ML-RPBE gives the (151) surface of CaZn2Sn2 (Cmcm) an adsorption energy of Cl by RPBE of -1.61 eV.
ML-RPBE gives the (001) surface of Cu2Pd5 (I4/mmm) an adsorption energy of H by RPBE of -0.33 eV.
an ML model of the study of adsorption in HSE06+D4 (starting from r2SCAN+rVV10's structures) gives the (110) surface of Mn8FeGe7N16 (I-4) an adsorption energy of O by HSE06+D4 of 0.70 eV.
ML-r²SCAN predicts that the (10-10) surface of V3S4 (P63/m) has an adsorption energy of H by r2SCAN of -1.03 eV.
ML-r²SCAN predicts that the (010) surface of PdAuBi (Cmcm) has an adsorption energy of F by r2SCAN of 0.17 eV.
an ML model of the study of adsorption in HSE06 (starting from r2SCAN's structures) predicts that the (001) surface of Au4ZnGe (P42/mnm) has an adsorption energy of H by HSE06 of 0.25 eV.
ML-BEEF-vdW, on RPBE's structures gives the (201) surface of TmSc6GeIr4Pt4 (C2/m) an adsorption energy of H by BEEF-vdW of -0.69 eV.
an ML model of the study of adsorption in HSE06 (starting from r2SCAN's structures) gives the (100) surface of YSb3O9 (Cmcm) an adsorption energy of H by HSE06 of -1.67 eV.
an ML model of the study of adsorption in HSE06+D4 (starting from r2SCAN's structures) predicts that the (01-18) surface of CaGe(GdO3)2 (R-3c) has an adsorption energy of NH3 by HSE06+D4 of -1.29 eV.
ML-r²SCAN gives the (110) surface of K2ThTeO6 (Fm-3m) an adsorption energy of OH by r2SCAN of 0.17 eV.
ML-RPBE predicts that the (100) surface of ZrCu2Ga (Fm-3m) has an adsorption energy of OOH by RPBE of 2.33 eV.
ML-RPBE predicts that the (121) surface of Hf7Ti26Cr2C35 (P4/m) has an adsorption energy of O by RPBE of -0.41 eV.
ML-RPBE gives the (0001) surface of W3Ag2N2 (P-3m1) an adsorption energy of N by RPBE of 2.52 eV.
ML-RPBE predicts that the (104) surface of Ti3PdZn4 (P4/mmm) has an adsorption energy of O by RPBE of -2.46 eV.
ML-RPBE predicts that the (011) surface of phosphoryl bromide (Pnma) has an adsorption energy of O by RPBE of 2.64 eV.
ML-r²SCAN predicts that the (100) surface of MnNi2Sn3 (Cmmm) has an adsorption energy of O by r2SCAN of -0.29 eV.
an ML model of the study of adsorption in HSE06+D4 (starting from r2SCAN's structures) gives the (0001) surface of Ni3RhB2 (P63/mmc) an adsorption energy of S by HSE06+D4 of -2.08 eV.
an ML model of the study of adsorption in HSE06 (starting from r2SCAN's structures) predicts that the (0001) surface of YZn2Co8HgRh6 (R-3m) has an adsorption energy of OH by HSE06 of -0.21 eV.
an ML model of the study of adsorption in HSE06 (starting from r2SCAN's structures) predicts that the (0001) surface of Dy3Ni11Be4 (P6/mmm) has an adsorption energy of O by HSE06 of -1.38 eV.
ML-RPBE gives the (010) surface of Yb2Zn9Pd3 (P1) an adsorption energy of OH by RPBE of -1.16 eV.
ML-r²SCAN predicts that the (001) surface of FeCo6Hf3 (P21/m) has an adsorption energy of HCOO by r2SCAN of -3.11 eV.
ML-RPBE predicts that the (201) surface of Mg4Ag2Ga3 (C2/m) has an adsorption energy of OH by RPBE of -1.15 eV.
ML-RPBE predicts that the (001) surface of Bi2SbTePd2 (P2/m) has an adsorption energy of N by RPBE of 1.92 eV.
ML-r²SCAN gives the (100) surface of Ti13Nb3N16 (Pm-3m) an adsorption energy of CO by r2SCAN of -1.14 eV.